Properties predicted by machine learning for materials that may not exist:

[ML-r2SCAN] trigonal PdAg₂ (P3̄m1, no. 164): compression modulus = 128 GPa